ML-r2SCAN meta-GGA gives the (130) facet of Ti₅AuSb₂ (space group No. 26) a work function of 4.0 eV.